Estimates for ideal, clean interfaces

- P6/mmm FeSn(20-21) on R-3m SrCN2(01-12): surrogate r2SCAN+rVV10 (remark: this method failed a lab check: work of separation) work of separation 0.47 J/m²
- Hf2Si (001) [I4/mcm]/In (110) [I4/mmm] interface: surrogate r2SCAN+rVV10 work of separation 2.72 J/m²
- P63/mmc Ru(10-11) on Cmcm BaPd(111): surrogate r2SCAN+rVV10 work of separation 2.7 J/m²
- Pnma TiSi(001) on Pm-3m HfRu(110): surrogate r2SCAN+rVV10 work of separation 3.48 J/m²